Estimated by a model fitted to DFT

Within estimated r2SCAN, S-site Br with an adjacent S vacancy with charge +1 in ZnS (zinc-blende) is found to have a migration energy of 2.57 eV.
S on C's site next to interstitial Co in diamond was studied in ML-estimated HSE06, where its binding energy (positive if they attract) (S_C(0) + Co_i(+1) → S_C–Co_i(+1)) equals 1.37 eV.
Within estimated HSE06, Be substituting for Ti paired with a Ga atom occupying a Ti site in rutile TiO2 (remark: shallow levels aren't counted) is found to have a depth of the 0/-1 level below the CBM of 2.89 eV.
Within ML-HSE06, Mn on B's site next to Ta on B's site in h-BN (P63/mmc) is found to have a neutral binding energy of 2.26 eV.
Mo interstitial carrying total charge +3 in GaP (F-43m) (zinc-blende) was studied in surrogate r2SCAN, where its diffusion barrier equals 1.72 eV.
A nearest-neighbor pair of a carbon atom at an interstitial site and indium replacing a molybdenum atom in 2H-MoS2 (P63/mmc) was studied in ML-predicted HSE06, where its pair binding energy at total charge +1 equals 1.47 eV.
As on Si's site next to W on Si's site in 4H-SiC (P63mc) was studied in ML-HSE06, where its binding energy (positive if they attract) (As_Si(+1) + W_Si(-1) → As_Si–W_Si(0)) equals 0.51 eV.
The Sb_Zr-Si_Hf complex in HfZrO4 (Pc) (an ordered alloy) was studied in surrogate HSE06, where its binding energy of the complex formed via Sb_Zr(+1) + Si_Hf(0) → Sb_Zr–Si_Hf(+1) equals 0.41 eV.
A P atom occupying a Si site next to an extra, interstitial C atom in beta-Si3N4 (P63/m) was studied in ML-predicted HSE06, where its pair binding energy (P_Si(-1) + C_i(-2) → P_Si–C_i(-3)) equals 1.03 eV.
Within estimated HSE06, a complex of the S-on-O substitution and one Si atom in place of a host La atom at nearest-neighbour separation in hexagonal La2O3 (P-3m1) is found to have a binding energy of the pair in charge state +3 of 1.02 eV.
Within ML-HSE06, Sc on Hf's site next to Si on Hf's site in monoclinic HfO2 (remark: shallow levels aren't counted) is found to have a -1/-2 ionization level above the VBM of 4.89 eV.
Within estimated HSE06, the S_N-Ta_Ga complex in wurtzite GaN is found to have an association energy for S_N(+1) + Ta_Ga(+2) → S_N–Ta_Ga(+3) of -1.27 eV.
Within ML-HSE06, the K_B-W_B complex in cubic BAs (remark: shallow levels aren't counted) is found to have a charge transition level (0/-1) below the conduction band minimum of 0.43 eV.
A nearest-neighbor pair of an oxygen interstitial and beryllium on the germanium site in germanium was studied in estimated HSE06, where its binding energy in the neutral charge state equals 0.5 eV.
Interstitially diffusing I with charge -1 in MgO (Fm-3m) (rock-salt) was studied in estimated r2SCAN, where its migration barrier equals 1.62 eV.
Within surrogate r2SCAN, vanadium migration by the vacancy mechanism in Ag (Fm-3m) (fcc, on Ag's site, paired with a vacancy of Ag) is found to have a migration barrier of 0.56 eV.